Estimated by a model fitted to DFT

1. tetragonal STO, interstitial Ta diffusion, q = +2: ML-r²SCAN migration barrier 2.14 eV
2. monoclinic ZrO2 (space group P21/c), W on Zr's site next to interstitial Cr: ML-HSE06 association energy (EF = Ev + Eg/2, isolated defects minus complex) -0.1 eV
3. alpha-aluminum oxide (space group R-3c), Y-for-Al substitution adjacent to a W-for-Al substitution: ML-predicted HSE06 association energy ((W_Al-Y_Al)^{-1} formed from W_Al^{-1} + Y_Al^{0}, isolated defects minus complex) 0.43 eV
4. anatase titanium dioxide, interstitial Co diffusion, q = +1: estimated HSE06 migration barrier 0.73 eV
5. IGZO (space group P2/m), Na interstitial defect adjacent to an Al-for-Ga substitution, an ordered alloy: ML-HSE06 association energy ((Al_Ga-Na_i)^{+1} formed from Al_Ga^{0} + Na_i^{+1}, isolated defects minus complex) 0.04 eV
6. baddeleyite-type hafnia, vanadium interstitial defect adjacent to a C-for-Hf substitution: estimated HSE06 (remark: shallow levels aren't counted) (−1/−2) level relative to the valence band maximum 4.25 eV
7. bixbyite yttria, I-for-O substitution adjacent to a C-for-O substitution: estimated HSE06 association energy ((C_O-I_O)^{-3} formed from C_O^{-2} + I_O^{-1}, isolated defects minus complex) 0.21 eV
8. 2H-aluminum nitride, N self-interstitial adjacent to a Sr-for-Al substitution: ML-HSE06 (remark: shallow levels aren't counted) acceptor ionization energy (0/−1) 2.79 eV
9. zincblende zinc sulphide, interstitial Ta diffusion, q = +2: surrogate HSE06 migration barrier 1.24 eV
10. zincblende Si0.5Ge0.5, Ni-for-Ge substitution adjacent to a Ga-for-Ge substitution, an ordered alloy: ML-HSE06 association energy ((Ga_Ge-Ni_Ge)^{-1} formed from Ga_Ge^{-1} + Ni_Ge^{0}, isolated defects minus complex) 0.12 eV
11. 2H-WSe2 (space group P63/mmc), Be on W's site next to interstitial F: estimated HSE06 association energy ((Be_W-F_i)^{-2} formed from Be_W^{-1} + F_i^{-1}, isolated defects minus complex) 0.06 eV
12. hexagonal boron nitride, Cl interstitial defect adjacent to a S-for-N substitution: estimated HSE06 association energy ((S_N-Cl_i)^{+1} formed from S_N^{+1} + Cl_i^{0}, isolated defects minus complex) 0.42 eV
13. InP (space group F-43m), vanadium migration by the interstitial mechanism, zinc-blende, charge +5: estimated r²SCAN migration barrier 2.29 eV
14. diamond-cubic germanium, substitutional Pd atom adjacent to a substitutional Mg atom: ML-estimated HSE06 association energy (neutral pair from neutral constituents, isolated defects minus complex) 1.15 eV
15. SiO2 (space group P3221), Te migration by the vacancy mechanism, α-quartz, on O's site, paired with a vacancy of O, charge +1: surrogate r²SCAN migration barrier 4.53 eV
16. α-beryllium oxide, Li interstitial defect adjacent to a Ga-for-O substitution: estimated HSE06 (remark: shallow levels aren't counted) (+1/0) level relative to the valence band maximum 3.38 eV
17. zincblende gallium arsenide (space group F-43m), Li interstitial defect adjacent to a H interstitial defect: estimated HSE06 (remark: shallow levels aren't counted) (+2/0) level relative to the valence band maximum 0.39 eV
18. rhombohedral yttrium oxyfluoride, interstitial Hf diffusion, q = +2: ML-predicted r²SCAN migration barrier 1.88 eV
19. ZrSiO4 (space group I41/amd), Be on Zr's site next to N on O's site: surrogate HSE06 (remark: shallow levels aren't counted) (+2/+1) level relative to the valence band maximum 1.82 eV
20. wurtzite gallium nitride (space group P63mc), vanadium interstitial defect adjacent to a Fe-for-Ga substitution: ML-HSE06 (remark: shallow levels aren't counted) (+1/0) level relative to the valence band maximum 2.37 eV
21. tungstenite (tungsten disulfide) (space group P63/mmc), Be interstitial defect adjacent to a Se-for-S substitution: ML-predicted HSE06 association energy ((Se_S-Be_i)^{0} formed from Se_S^{0} + Be_i^{0}, isolated defects minus complex) 0.03 eV
22. zincblende gallium phosphide (space group F-43m), P antisite on the Ga site adjacent to a F-for-P substitution: ML-HSE06 association energy ((F_P-P_Ga)^{+2} formed from F_P^{+1} + P_Ga^{+1}, isolated defects minus complex) 1.7 eV
23. hexagonal lanthana, La-vacancy-assisted migration of La-site Lu, q = -3: ML-predicted r²SCAN migration barrier 1.9 eV
24. ceria (cerium dioxide) (space group Fm-3m), Cl-for-O substitution adjacent to a Cd-for-Ce substitution: ML-predicted HSE06 association energy ((Cd_Ce-Cl_O)^{+3} formed from Cd_Ce^{0} + Cl_O^{+3}, isolated defects minus complex) 1.49 eV
25. β-silicon nitride, interstitial Ti diffusion, q = +4: ML-r²SCAN migration barrier 0.58 eV
26. bixbyite In2O3 (space group Ia-3), Ag on In's site next to Ge on In's site: estimated HSE06 association energy ((Ag_In-Ge_In)^{0} formed from Ag_In^{-1} + Ge_In^{+1}, isolated defects minus complex) 0.68 eV
27. rhombohedral LAO, La vacancy adjacent to a Ga-for-Al substitution: ML-estimated HSE06 association energy ((Ga_Al-V_La)^{0} formed from Ga_Al^{0} + V_La^{0}, isolated defects minus complex) 0.13 eV
28. cubic Sc2O3 (space group Ia-3), Re on Sc's site next to interstitial Co: surrogate HSE06 (remark: shallow levels aren't counted) (+5/+4) level relative to the valence band maximum 1.02 eV
29. SnO (space group P4/nmm), Mn migration by the interstitial mechanism, tetragonal, charge +2: estimated r²SCAN migration barrier 0.64 eV
30. hafnium silicate (space group I41/amd), Mn interstitial defect adjacent to a Ta-for-Si substitution: surrogate HSE06 association energy ((Ta_Si-Mn_i)^{+5} formed from Ta_Si^{+1} + Mn_i^{+4}, isolated defects minus complex) -1.3 eV
31. 4H-silicon carbide, O interstitial defect adjacent to a Zn-for-C substitution: surrogate HSE06 association energy (neutral pair from neutral constituents, isolated defects minus complex) 1.6 eV
32. fluorite calcium fluoride, Cu interstitial defect adjacent to a Ga-for-Ca substitution: estimated HSE06 association energy ((Ga_Ca-Cu_i)^{+3} formed from Ga_Ca^{+1} + Cu_i^{+2}, isolated defects minus complex) -0.31 eV